## NdPt2(110)/Ba3P2O8(01-15)
ML-r2SCAN+rVV10 with HSE06 band edges results
remark: this method failed a lab check; 4f levels left out
electron barrier: 2.72 eV